Machine-learning estimates, not calculations

| crystal | symmetry | system | theory | remark | result |
|---|---|---|---|---|---|
| MgO | Fm-3m | Ge migration by the vacancy mechanism, rock-salt, on Mg's site, paired with a vacancy of Mg, charge 0 | ML-DFT-HSE06 | - | migration barrier 2.57 eV |
| cobalt disilicide | No. 225 | Va_{Si}-mediated Al_{Si} diffusion, fluorite-type | ML-predicted DFT-r2SCAN | - | migration barrier 1.94 eV |
| diindium trioxide | No. 206 | diffusion of interstitial C, bixbyite, q = 0 | ML-estimated DFT-HSE06 | - | migration barrier 2.22 eV |
| 4H-carborundum | - | Cl-Sc pair (ClC–ScSi) | ML-DFT-HSE06 | shallow levels aren't counted | transition level below conduction band (0/-1) 0.3 eV |